However they are worded, all statements below give machine-learned estimates of the named method's results, not calculations or measurements. Some random noise has been added.

Estimated neutral-state binding energy for the nearest-neighbour pair of a single Ge atom replacing B and Ag on the B sublattice in zinc-blende BAs (ML-predicted HSE06): 1.1 eV.
Within ML-predicted HSE06, the defect-pair binding energy (all species neutral, positive for attraction) for monoclinic HfO2 with interstitial Ta sitting right next to the Zr_Hf substitutional defect comes to about 0.7 eV.
In the case of bixbyite Y2O3 containing a single C atom replacing O and a single Y vacancy as nearest neighbours (remark: all defects neutral), the defect-defect binding energy from ML-predicted HSE06 is 5.2 eV.
Density functional theory with ML-predicted HSE06 puts the binding energy (drop in energy from two distant neutral defects to one neutral pair) for a vacant lattice site and Ga substituting for C side by side in C at 6.1 eV.
Result for a single Nb interstitial directly beside one Ru atom in an interstitial position in fluorite CaF2, ML-predicted HSE06 level, pair binding strength (energy by which the neutral pair lies below its separate neutral constituents): 1.2 eV.
